Estimates from a network trained on simulations

compound & method & specific interface energy γ$_{i}$ [J/m²] \\
\hline
film of HfIr$_{3}$ on GaSb(110) & ML-r²SCAN & 0.79 \\
V2C on c-BN(001) & ML-r²SCAN & 4.02 \\
WC on Cd2SeTe(001) & ML-r²SCAN & 2.47 \\
Cu2As on Ga2AsSb(001) & ML-r²SCAN & 0.39 \\
film of HfMo$_{2}$ on InP(001) & ML-r²SCAN & -0.10 \\
film of Ca$_{5}$Ge$_{3}$ on GaN(000$\bar{1}$) & ML-r²SCAN & 1.05 \\
Cr3Si on BAs(001) & ML-r²SCAN & 2.16 \\
NiAl on InGaAs2(001) & ML-r²SCAN & 1.29 \\